Q: What does ML-r²SCAN + SOC give for Mg3N4SrTi in I41/a?
A: The conduction spin splitting coefficient α is 0.0000 eV Å.

Q: What does ML-DFT (r2SCAN) give for BeGa2N4Si in I-42m (temp. 300 K)?
A: The frequency below which heat is carried (50%) is 117 cm-1.